Machine-learning estimates for possibly hypothetical materials (not calculations):

With ML-r2SCAN, we obtain for tetragonal MnIr$_{2}$V (space group I4$_{1}$/amd) an ε$_{2}$ at 0.5 eV excluding the intraband (Drude) term of 76. Calculations on Ba2Pt7GaIn3 (space group I-4m2) with ML-r2SCAN yield an ε$_{2}$ at 0.5 eV excluding the intraband (Drude) term of 59. Calculations on CaSc12Ti3InSi3Au4 (space group C2/m) with ML-r2SCAN yield an ε$_{2}$ at 0.5 eV excluding the intraband (Drude) term of 51. With ML-r2SCAN, we obtain for orthorhombic Al$_{9}$Nb$_{3}$Ti$_{2}$Ta$_{4}$ (space group Cmmm) an ε$_{2}$ at 0.5 eV excluding the intraband (Drude) term of 74. With ML-r2SCAN, we obtain for orthorhombic Rh$_{2}$Y$_{7}$Se$_{2}$ (space group Imm2) an ε$_{2}$ at 0.5 eV excluding the intraband (Drude) term of 49. Calculations on tetragonal NbS (space group I4$_{1}$md) with ML-r²SCAN+rVV10 yield an ε$_{2}$ at 0.5 eV excluding the intraband (Drude) term of 37.2. Calculations on cubic ZnCuPdSc (space group F$\bar{4}$3m) with ML-r2SCAN yield an ε$_{2}$ at 0.5 eV excluding the intraband (Drude) term of 90. Calculations on orthorhombic La$_{9}$Fe$_{2}$Ag$_{2}$Ge$_{4}$Ru$_{3}$ (space group Immm) with ML-r2SCAN yield an ε$_{2}$ at 0.5 eV excluding the intraband (Drude) term of 50. Calculations on tetragonal AlZn$_{2}$Sn$_{5}$Ca$_{2}$ (space group P4/mbm) with ML-r2SCAN yield an ε$_{2}$ at 0.5 eV excluding the intraband (Drude) term of 100. With ML-r2SCAN, we obtain for orthorhombic AlGa$_{2}$Ba (space group Cmcm) an ε$_{2}$ at 0.5 eV excluding the intraband (Drude) term of 36.5. With ML-r2SCAN, we obtain for cubic Pt$_{3}$Cu$_{3}$InSc$_{2}$Hf$_{3}$ (space group F$\bar{4}$3m) an ε$_{2}$ at 0.5 eV excluding the intraband (Drude) term of 67. Calculations on triclinic Bi$_{2}$CoTi$_{2}$As$_{4}$ (space group P1) with ML-r²SCAN+rVV10 yield an ε$_{2}$ at 0.5 eV excluding the intraband (Drude) term of 38.0. Calculations on tetragonal Ag$_{2}$Mg$_{4}$Ca (space group P4$_{2}$/mnm) with ML-r2SCAN yield an ε$_{2}$ at 0.5 eV excluding the intraband (Drude) term of 98. Calculations on tetragonal In$_{3}$Pd$_{4}$Mg (space group I4/mmm) with ML-r2SCAN yield an ε$_{2}$ at 0.5 eV excluding the intraband (Drude) term of 27.9. Calculations on triclinic ordered ScHf$_{0.5}$Zr$_{0.5}$ (space group P$\bar{1}$) with ML-r2SCAN yield an ε$_{2}$ at 0.5 eV excluding the intraband (Drude) term of 73. With ML-r2SCAN, we obtain for tetragonal MgN$_{2}$Ga (space group P4/mmm) an ε$_{2}$ at 0.5 eV excluding the intraband (Drude) term of 9.4. With ML-r2SCAN, we obtain for trigonal Rh$_{3}$Pt$_{3}$IrZn$_{2}$Al (space group P31m) an ε$_{2}$ at 0.5 eV excluding the intraband (Drude) term of 91. With ML-r2SCAN, we obtain for orthorhombic GaZn$_{2}$PdSr (space group Imm2) an ε$_{2}$ at 0.5 eV excluding the intraband (Drude) term of 63. Calculations on tetragonal Al$_{5}$Mg$_{2}$Ca$_{2}$ (space group P4/mmm) with ML-r2SCAN yield an ε$_{2}$ at 0.5 eV excluding the intraband (Drude) term of 56. With ML-r²SCAN+rVV10, we obtain for orthorhombic CaTe$_{3}$ (space group Cmcm) an ε$_{2}$ at 0.5 eV excluding the intraband (Drude) term of 35.6. Calculations on tetragonal In$_{2}$SnPr$_{2}$ (space group I4/mmm) with ML-r2SCAN yield an ε$_{2}$ at 0.5 eV excluding the intraband (Drude) term of 41.9. Calculations on SrFe5Ag2 (space group Immm) with ML-r2SCAN yield an ε$_{2}$ at 0.5 eV excluding the intraband (Drude) term of 61. Calculations on Sr2NiAgP2 (space group P-6m2) with ML-r2SCAN yield an ε$_{2}$ at 0.5 eV excluding the intraband (Drude) term of 14.0. Calculations on tetragonal MgVZr$_{2}$ (space group P4/mmm) with ML-r2SCAN yield an ε$_{2}$ at 0.5 eV excluding the intraband (Drude) term of 41.1. Calculations on tetragonal ZnAuTm (space group I4$_{1}$/a) with ML-r2SCAN yield an ε$_{2}$ at 0.5 eV excluding the intraband (Drude) term of 81. With ML-r2SCAN, we obtain for tetragonal YPt$_{2}$GeZn (space group P4/nmm) an ε$_{2}$ at 0.5 eV excluding the intraband (Drude) term of 77. Calculations on CaRhInGa (space group P4mm) with ML-r2SCAN yield an ε$_{2}$ at 0.5 eV excluding the intraband (Drude) term of 32.8. With ML-r²SCAN+rVV10, we obtain for tetragonal MnGeAsO (space group P4/nmm) an ε$_{2}$ at 0.5 eV excluding the intraband (Drude) term of 17.1. With ML-r2SCAN, we obtain for Cu4Zn3 (space group Pm) an ε$_{2}$ at 0.5 eV excluding the intraband (Drude) term of 52. Calculations on Ta15Rh (space group Pm-3m) with ML-r2SCAN yield an ε$_{2}$ at 0.5 eV excluding the intraband (Drude) term of 80. With ML-r2SCAN, we obtain for LaCeCr6B13 (space group C2) an ε$_{2}$ at 0.5 eV excluding the intraband (Drude) term of 49. Calculations on Sc10Ga3As3 (space group P-62m) with ML-r2SCAN yield an ε$_{2}$ at 0.5 eV excluding the intraband (Drude) term of 31.7.